Estimates for ideal, clean interfaces

crystal	method	remark	work of separation [J/m²]
Pm(0001)/Cd(10-11)	ML-estimated r²SCAN+rVV10	-	2.1
ScSe(100)/GdScO3(001)	ML-estimated r²SCAN+rVV10	this method failed a lab check: work of separation	1.3